These calculated values have been blurred a little, so none is exact

| formula | space group | case | theory | remark | binding energy (Fermi level at the host's own trapped hole's level) [eV] |
|---|---|---|---|---|---|
| HfO2 | Pca21 | Sr substituting for Hf and the F_O substitutional defect on neighbouring sites | approximate HSE06 | the host may rearrange around F_O–Sr_Hf(+2); the host may rearrange around Sr_Hf(+2) | -0.1 |